Compound	Method	Remark	Unrelaxed interfacial separation energy per unit area [J/m²]
crystalline Nb3HfC4 on top of ZrO2	ML-DFT (r2SCAN)	a learned potential made the glass	1.91
CaTa3 on top of ZrO2	ML-DFT (r2SCAN)	a learned potential made the glass	3.04
Zn3Nb on amorphous Al2O3	ML-DFT (r2SCAN)	a learned potential made the glass	0.91
IrNb on top of HfO2	ML-DFT (r2SCAN)	a learned potential made the glass	3.30
Ir3Ni on top of ZrO2, interfacial oxygen 7 nm⁻²	ML-DFT (r2SCAN)	a learned potential made the glass	2.02
HfBa on top of ZrO2	ML-DFT (r2SCAN)	a learned potential made the glass	2.82
Zr3Mn on amorphous ZrO2	ML-DFT (r2SCAN)	a learned potential made the glass	4.00
Nb3Re on top of Al2O3	ML-DFT (r2SCAN)	a learned potential made the glass	2.79